Surrogate-model predictions

Task: estimate the ML-estimated r²SCAN+rVV10 result for the CuAlSe2(110) (I-42d)/MgCN2(01-12) (R-3m) interface.
Answer: work of separation per unit area 0.26 J/m2

Task: estimate the ML-estimated r²SCAN+rVV10 result for the Ir3Si4(100) (Pnma)/InVO4(011) (Cmcm) interface (remark: this method failed a lab check: work of separation).
Answer: work of separation per unit area 2.26 J/m2

Task: estimate the ML-estimated r²SCAN+rVV10 result for the ZrRu(111) (Pm-3m)/Pd(100) (Fm-3m) interface.
Answer: work of separation per unit area 4.3 J/m2

Q: What does ML-estimated r²SCAN+rVV10 give for the Co2FeGa(100) (Fm-3m)/V(100) (Im-3m) interface?
A: The work of separation per unit area is 4.96 J/m2.